| crystal | symmetry | method | average interband ε₂ between 800 and 2500 nm |
|---|---|---|---|
| Sb4Te3S | Cmmm | ML-r2SCAN+rVV10 | 62.6 |
| Rh₂IrGa₂ | P4/mbm | ML-r²SCAN | 39.9 |
| Mg₄Co₅Bi₄ | R3m | ML-r²SCAN | 23.5 |
| TaAl₂NiPd₆Ru₂ | P1 | ML-r²SCAN | 49.0 |
| TiCoN | P6̄2m | ML-r²SCAN | 28.0 |
| Gd3AuBi | P21/m | ML-r²SCAN | 25.0 |
| Ag2Y2Ru | C2/c | ML-r²SCAN | 35.5 |
| CaIn₆Pd₆ | Immm | ML-r²SCAN | 43.0 |
| Ni2Fe3Zn4Si | P-4m2 | ML-r²SCAN | 40.0 |
| Mn₇Nb₁₀Al₇SnPt₇ | P1̄ | ML-r²SCAN | 43.9 |
| Sr₇MgNi₁₄BC₁₄ | P6̄m2 | ML-r²SCAN | 19.8 |
| TaRuPt₂ | P4/mmm | ML-r²SCAN | 31.2 |
| V₄GaN₃ | P2₁ | ML-r²SCAN | 45.8 |
| Ni2InSb | Pbcm | ML-r²SCAN | 34.4 |
| HfZr3Si4 | Pm | ML-r²SCAN | 39.5 |
| Si₂PtGe | I4/mmm | ML-r²SCAN | 30.3 |
| Er₂Ga₃Ni₁₀Te₃ | Pmm2 | ML-r²SCAN | 36.5 |
| Sc6C2NSe3 | C2/m | ML-r²SCAN | 0.1 |
| Ti3VSn2C2 | P3m1 | ML-r²SCAN | 31.2 |
| LaCd5 | P6/mmm | ML-r²SCAN | 32.5 |
| CaTb3SiB | P4/mmm | ML-r²SCAN | 22.0 |
| Sr₂Pt₂In₃Ga | Cm | ML-r²SCAN | 30.4 |
| BIr₃Rh | Ccce | ML-r²SCAN | 80.9 |
| Ca6Sn5N2 | Pmmn | ML-r²SCAN | 6.7 |